Ta₂Co₅Si₂O₁₄ (Cc) by ML-r2SCAN+U => average electron effective mass 7.9 mₑ